Estimates, from a fitted model

ML-estimated index n
H4PIO4: 1.6
Zn2SO5: 1.7
NdBiS2O0.66F0.34 (P4/nmm, tetragonal): 3.5
C2/c Zn2La1.5Nd0.5O5: 2.1
Ca0.11Cd0.89Al2Si2O8: 1.6
GeSeTe: 3.2
Ca2Ag2SeN4O16: 1.7
Ba2SiCl2O3: 1.7